Neural-network predictions for materials that may not exist (not first-principles results).

ZnZrN2 (space group I-4m2) / ML-r2SCAN+rVV10 / predicted energy gap 1.60 eV